According to an ML model of a dielectric-dependent hybrid + SOC, β-Al1.5In0.5O3/β-Al1.25Ga0.75O3 on β-AlGaO3(010) (remark: this method failed a lab check) has a barrier height for holes going from the first layer to the second layer of -0.14 eV.
At the ML model of a dielectric-dependent hybrid + SOC level, the junction between Sr0.5Pb0.5HfO3 and Ba0.5Pb0.5Zr0.5Sn0.5O3 on a (001) PbHf0.25Sn0.75O3 substrate (remark: this method failed a lab check) shows a barrier height for holes going from the first layer to the second layer of 0.52 eV.
At the ML model of a dielectric-dependent hybrid + SOC level, the junction between β-(In0.125Ga0.875)2O3 and β-(Al0.625Ga0.375)2O3 on a (−201) β-AlGaO3 substrate (remark: this method failed a lab check) shows a barrier height for holes going from the first layer to the second layer of 0.51 eV.
According to an ML model of a dielectric-dependent hybrid + SOC, the junction between LaScO3 and BaSnO3 on a (001) PbHf0.25Sn0.75O3 substrate (remark: this method failed a lab check) has a barrier height for holes going from the first layer to the second layer of 0.53 eV.
According to an ML model of a dielectric-dependent hybrid + SOC, the junction between β-(Al0.375Ga0.625)2O3 and β-Al0.5In0.25Ga1.25O3 on a (010) β-Al0.25Ga1.75O3 substrate (remark: this method failed a lab check) has a barrier height for holes going from the first layer to the second layer of -0.09 eV.
According to an ML model of a dielectric-dependent hybrid + SOC, LaScO3/BiAl0.25Sc0.75O3 on NdScO3(001) (remark: this method failed a lab check) has a barrier height for holes going from the first layer to the second layer of -0.92 eV.
At the ML model of a dielectric-dependent hybrid + SOC level, SrSn0.5Ge0.5O3/SrSnO3 on PbSnO3(001) (remark: this method failed a lab check) shows a barrier height for holes going from the first layer to the second layer of 0.43 eV.
According to an ML model of a dielectric-dependent hybrid + SOC, β-Al1.25Ga0.75O3/β-Ga2O3 on β-AlIn0.25Ga0.75O3(−201) (remark: this method failed a lab check) has a barrier height for holes going from the first layer to the second layer of -0.28 eV.
According to an ML model of a dielectric-dependent hybrid + SOC, the junction between PbZrO3 and LaGa0.25Sc0.75O3 on a (001) Ba0.5Sr0.5HfO3 substrate (remark: this method failed a lab check) has a barrier height for holes going from the first layer to the second layer of 0.78 eV.
According to an ML model of a dielectric-dependent hybrid + SOC, the junction between β-AlGaO3 and β-Ga2O3 on a (010) β-Al1.25Ga0.75O3 substrate (remark: this method failed a lab check) has a barrier height for holes going from the first layer to the second layer of -0.01 eV.
According to an ML model of a dielectric-dependent hybrid + SOC, the junction between Ca0.5Pb0.5TiO3 and NaNbO3 on a (001) SrHfO3 substrate (remark: this method failed a lab check) has a barrier height for holes going from the first layer to the second layer of 0.87 eV.
According to an ML model of a dielectric-dependent hybrid + SOC, the junction between PbHfO3 and BaSn0.5Ge0.5O3 on a (001) KNbO3 substrate (remark: this method failed a lab check) has a barrier height for holes going from the first layer to the second layer of 0.92 eV.